## rhombohedral Co₄AlGe₃ (space group R3, no. 146)
ML-r2SCAN results
ωp: 2.6 eV

## cubic molybdenum (space group Pm3̄n, no. 223), Sr as a dilute alloying solute
ML-r2SCAN results
solution energy E_sol (elemental solute reference): 5.1 eV

## Sr2NiWN4 (space group Pmmn)
ML-r2SCAN results
hole effective mass mh*: 1.6 m₀

## tetragonal Ba₃Gd₆S₂O₄F₁₂ (space group I4/mmm, no. 139), (110) face
ML-r2SCAN results
surface energy per unit area: 0.8 J m⁻²

## Al₀.₁₂₅Ga₀.₈₇₅As₀.₆₂₅P₀.₃₇₅/In₀.₂₅Al₀.₇₅As₀.₃₁₂₅P₀.₆₈₇₅ interface, strained to GaAs (001)
ML-HSE06 + spin-orbit coupling results
remark: this method failed a lab check
valence band offset Ev(Al₀.₁₂₅Ga₀.₈₇₅As₀.₆₂₅P₀.₃₇₅) − Ev(In₀.₂₅Al₀.₇₅As₀.₃₁₂₅P₀.₆₈₇₅): 0.5 eV

## Li3SbS4 (space group Pmn21)
ML-r2SCAN results
effective mass of electrons: 1.2 m₀

## a-BO₀.₄N₀.₇₄
ML-r2SCAN+rVV10 results
remark: a learned potential made the glass
Young's modulus E: 116 GPa

## Si/GaSb₀.₁₈₇₅As₀.₈₁₂₅ interface, strained to Si₀.₇₅Ge₀.₂₅ (001)
ML-HSE06 + spin-orbit coupling results
remark: this method failed a lab check
valence band offset Ev(Si) − Ev(GaAs₀.₈₁₂₅Sb₀.₁₈₇₅): -0.7 eV

## PdRu5 (space group P-62m)
ML-r2SCAN results
modulus of rigidity (G): 163 GPa

## La4SiPTe2 (space group P2/m)
ML-r2SCAN+rVV10 results
modulus of rigidity (G): 37 GPa

## hexagonal Nb₂Al₂NiAs₃ (space group P6̄m2, no. 187)
ML-r2SCAN results
B0: 140 GPa

## tetragonal Hf₃Pt₅ (space group P4/mmm, no. 123)
ML-r2SCAN results
predicted bandgap: 0.0 eV

## rhombohedral Li₂Ca₃Ge₂S₄Se₂ (space group R3̄m, no. 166)
ML-r2SCAN+rVV10 results
total (electronic + ionic) dielectric constant: 48

## monoclinic KPtBr₃ (space group C2/c, no. 15)
ML-r2SCAN+rVV10 results
predicted bandgap: 1.7 eV

## monoclinic Lu₂Ti₄O₁₁ (space group C2/c, no. 15), substitutional niobium on the titanium site (Nb_{Ti})
ML-HSE06 results
remark: further charges may be stable
(+/0) level relative to the valence band maximum: 4.1 eV

## bcc chromium metal, Ga as a dilute alloying solute
ML-r2SCAN results
solution energy E_sol (elemental solute reference): -0.2 eV

## tetragonal scandium orthovanadate (space group I4₁/amd, no. 141), hydrogen in an interstitial position (Hᵢ)
ML-r2SCAN with HSE06 band edges results
remark: further charges may be stable
(+/0) level relative to the valence band maximum: 3.3 eV

## rhombohedral Ba₂Mg(BO₃)₂ (space group R3̄m, no. 166), substitutional lanthanum on the barium site (La_{Ba})
ML-HSE06 results
remark: further charges may be stable
(+/0) level relative to the valence band maximum: 5.4 eV

## Tl2AgCoCl6 (space group I4/m)
ML-r2SCAN+U+rVV10 results
ωp: 1.5 eV

## a-Bi₂O₃–SiO₂–PbO (29.9 mol% Bi₂O₃, 41.6 mol% SiO₂, 28.6 mol% PbO)
ML-r2SCAN+rVV10 results
remark: a learned potential made the glass
Young's modulus E: 45 GPa

## La6CuMo2Au2O16 (space group P-1)
ML-r2SCAN results
remark: without LO-TO splitting
highest phonon wavenumber at q = 0 (without LO–TO splitting): 716 1/cm

## AlSb (110) with a ScNi overlayer
ML-r2SCAN with HSE06 band edges results
remark: this method failed a lab check
φBn: 0.7 eV

## I4/mmm Bi2O2Se(101) on Pm-3m SrTiO3(100), fit 3
ML-r2SCAN+rVV10 with HSE06 band edges results
valence band offset Ev(Bi₂O₂Se) − Ev(SrTiO₃): 1.5 eV

## tetragonal Ba₂Mn₂OTe₂F₂ (space group I4/mmm, no. 139), fluorine vacancy hopping, ion charge: -1, path: the easiest
ML-r2SCAN on a learned potential's paths results
activation barrier for hopping: 0.7 eV

## LaSbO4 (space group P-421m)
ML-r2SCAN+U results
modulus of rigidity (G): 54 GPa

## orthorhombic HoYO₃ (space group Pnma, no. 62)
ML-r2SCAN results
high-frequency dielectric constant ε∞ (r2SCAN): 4.1

## hexagonal Sc₄Ru₃Al (space group P6₃/mmc, no. 194)
ML-r2SCAN results
E_form: -0.6 eV/atom

## K2TlYO4 (space group P2/m), (111) surface, from the bulk band edges
ML-HSE06 results
VBM depth below vacuum: 5.0 eV

## amorphous Ni38Co38P17Ta7
ML-r2SCAN results
remark: a learned potential made the glass
ΔE_form: -0.2 eV/atom

## trigonal Ba₉Hf₃Al₄Sn₂O₂₅ (space group P3̄m1, no. 164)
ML-r2SCAN results
total (electronic + ionic) dielectric constant: 20

## CsCuAu2Se2 (space group C2/m)
ML-r2SCAN+rVV10 results
effective mass of electrons: 0.4 m₀

## Ag2MgGeS4 (space group Pc), neutral Ag vacancy, Ag-rich
ML-r2SCAN results
energy of formation: 1.2 eV